Surrogate-model predictions

When Pnnm CrB4(101) on a Pnma NaMgF3(010) substrate is calculated with surrogate r2SCAN+rVV10 (remark: this method failed a lab check: work of separation), the interfacial work of separation is 0.77 J/m2.
When P6/mmm YSi2(11-20) on an I4/m Hf5Te4(110) substrate is calculated with surrogate r2SCAN+rVV10, the interfacial work of separation is 1.21 J/m2.
When Pnma NiGe(101) on a Pmn21 Cu2CdSiSe4(010) substrate is calculated with surrogate r2SCAN+rVV10 (remark: this method failed a lab check: work of separation), the interfacial work of separation is 1.2 J/m2.
When C2/c CaAl4O7(110) on a Pca21 HfO2(100) substrate is calculated with surrogate r2SCAN+rVV10, the interfacial work of separation is 2.43 J/m2.
When Pm-3m LuPd(111) on a Fm-3m Rh(111) substrate is calculated with surrogate r2SCAN+rVV10, the interfacial work of separation is 3.92 J/m2.
We ran surrogate r2SCAN+rVV10 on I4/mmm ZrAl3(001) on a P4/mbm V3B2(110) substrate and found that its interfacial work of separation is 4.1 J/m2.
We ran surrogate r2SCAN+rVV10 on Im-3m Na(110) on a P-3m1 TiTe2(0001) substrate and found that its interfacial work of separation is 1.06 J/m2.
We ran surrogate r2SCAN+rVV10 on P63mc BeO(11-20) on a F-43m ZnTe(110) substrate and found that its interfacial work of separation is 0.22 J/m2.